Surrogate-model predictions

formula	theory	remark	work of separation [J/m²]
Y$_5$Si$_3$(10$\bar{1}$0) (P6$_3$/mcm)/TbTe(100) (Fm$\bar{3}$m)	estimated r2SCAN+rVV10	-	1.47
SrCO$_3$(100) (Pnma)/MgTiO$_3$(0001) (R$\bar{3}$)	estimated r2SCAN+rVV10	-	1.15
Ce(001)/NbC(110)	estimated r2SCAN+rVV10	this method has passed no lab check, and failed one on pairs that react	4.07
Ti(0001) (P6$_3$/mmc)/MgCu$_2$(111) (Fd$\bar{3}$m)	estimated r2SCAN+rVV10	-	4.19